Pmn21 Cu2CdGeS4(010) on P63/mmc BaAgSb(0001) was studied in ML-r²SCAN+rVV10 with HSE06 band edges, where its valence offset (film less substrate) equals -2.00 eV.

Within ML-r²SCAN+rVV10, amorphous Si94La6 oxynitride with 79% N (remark: a learned potential made the glass) is found to have a density of 3.24 g/cm³.

Within ML-HSE06, Li<sub>2</sub>Mg<sub>2</sub>O<sub>9</sub>W<sub>2</sub> in P-3c1, #165 is found to have a static dielectric constant of 14.2.

Within ML-r2SCAN, CaYAgO3 in P21/m is found to have an estimated band gap of 2.66 eV.

Within ML-r²SCAN+rVV10 with HSE06 band edges, Ag<sub>3</sub>Sn (001) [Pmmn] on an AlInAs<sub>2</sub> (112) [P-4m2] [zincblende (110)] substrate (remark: this method failed a lab check) is found to have an electron barrier of 0.73 eV.

Within ML-r2SCAN, glassy Si<sub>0.49</sub>Ta<sub>0.32</sub>Al<sub>0.19</sub>O<sub>1.08</sub>N<sub>0.66</sub> (remark: a learned potential made the glass) is found to have an estimated gap with tail states of 2.52 eV.

Within ML-r2SCAN, Au<sub>2</sub>HfLiMn<sub>2</sub> in P4<sub>2</sub>/m, #84 is found to have a plasma frequency of 2.39 eV.

Au<sub>6</sub>FeNiRh<sub>4</sub> in I4/mmm, #139 was studied in ML-r2SCAN, where its phonon-limited resistivity at 300 K equals 14.1 μΩ cm.

Within ML-r2SCAN, the (110) surface of AlCuO<sub>6</sub>Te in P4<sub>2</sub>nm, #102 is found to have an ionization energy of 7.49 eV.

Within ML-r²SCAN+rVV10, glassy H<sub>42</sub>Zn<sub>40</sub>C<sub>18</sub> (2.251 g/cc) (remark: a learned potential made the glass) is found to have a formation energy of 0.14 eV/atom.

ordered In<sub>0.5</sub>Ga<sub>0.5</sub>B<sub>4</sub>As<sub>5</sub> in P6<sub>3</sub>22, #182 was studied in ML-r²SCAN+rVV10, where its shear modulus equals 82 GPa.

Within ML-r²SCAN+rVV10, amorphous Hf44La31Ba14Si11 oxide (remark: a learned potential made the glass) is found to have a density of 6.94 g/cm³.

Within ML-r²SCAN with HSE06 band edges, AlGaN<sub>2</sub> (10-10) covered by ZrRh<sub>3</sub> (remark: this method failed a lab check) is found to have an electron barrier of 2.07 eV.

A neutral Sn vacancy in Pt2Sn3 in P63/mmc (Sn-rich) was studied in ML-r2SCAN, where its formation energy equals 1.25 eV.

Within ML-r²SCAN+rVV10, Ta (110) on a TiC (001) (rock salt type) substrate (remark: this method failed a lab check) is found to have a work of separation of 3.99 J/m².

The (010) surface of Tl2GeBr4 in Pnma was studied in ML-r2SCAN, where its surface energy equals 0.10 J/m².

glassy B<sub>46</sub>Mo<sub>42</sub>Ni<sub>12</sub> was studied in ML-r2SCAN (remark: a learned potential made the glass), where its density equals 8.20 g/cm³.

Within ML-r²SCAN+rVV10, a HfGeTe<sub>4</sub> (010) [Cmc2<sub>1</sub>]/SnSe (100) [Pnma] junction (remark: this method failed a lab check) is found to have a work of separation of 0.28 J/m².

P63/mmc Ti2GaN(0001) on R-3m Bi2Te2Se(0001) was studied in ML-r²SCAN+rVV10 with HSE06 band edges (remark: this method failed a lab check), where its electron barrier equals -0.74 eV.

Ge<sub>2</sub>MoN<sub>4</sub> in R3m, #160 was studied in ML-r2SCAN, where its hole mass equals 0.93 m_e.

an In<sub>0.875</sub>Al<sub>0.125</sub>As<sub>0.5</sub>P<sub>0.5</sub>/AlGaSb (Al content 18.75%) heterostructure, pseudomorphic on GaSb(110) was studied in ML-HSE06 with spin–orbit coupling (remark: this method failed a lab check), where its electron barrier from the first layer into the second equals 0.86 eV.

Cl<sub>8</sub>Rb<sub>2</sub>Th in P-62m, #189 was studied in ML-HSE06, where its estimated band gap equals 4.02 eV.

Within ML-r²SCAN with hybrid band edges, amorphous Hf0.5Mg0.5O0.91N0.39 on GaAs (remark: a learned potential made the glass; this method failed a lab check) is found to have an electron barrier of 1.56 eV.

Within ML-r2SCAN, ScCuZn3 in P-3 is found to have a shear modulus of 32.2 GPa.

Within ML-r2SCAN, Al<sub>4</sub>As<sub>5</sub>InTeZn in Pmn2<sub>1</sub>, #31 is found to have an electronic permittivity by r2SCAN of 8.7.

Within ML-r²SCAN+rVV10, glassy ZnO-In<sub>2</sub>O<sub>3</sub>-Ga<sub>2</sub>O<sub>3</sub>-SnO<sub>2</sub> (molar ratio 75.3:13.5:4.1:7.1) (remark: a learned potential made the glass) is found to have a formation energy of -1.65 eV/atom.

Hf and Zr on each other's sites in Hf3ZrO8 in P1 (charge: 0) was studied in ML-r2SCAN, where its energy to exchange two nearby atoms equals 0.01 eV.

MgMn<sub>2</sub>O<sub>8</sub> in P-3m1, #164 was studied in ML-r²SCAN+rVV10, where its estimated band gap equals 1.88 eV.

Within ML-r²SCAN+rVV10, glassy Te<sub>53</sub>Sb<sub>29</sub>Co<sub>18</sub> (remark: a learned potential made the glass) is found to have a formation energy of -0.05 eV/atom.

Within ML-HSE06+D3, HgC2Ru2O6F6 in R-3 is found to have an estimated band gap of 2.27 eV.

amorphous Ge22Sb23Se38S17 was studied in ML-r2SCAN (remark: a learned potential made the glass), where its static dielectric constant equals 18.0.

BCrF<sub>5</sub>H<sub>6</sub>N<sub>2</sub>Si<sub>4</sub> in C2/c, #15 was studied in ML-r²SCAN+rVV10 and HSE06, where its electronic permittivity equals 2.73.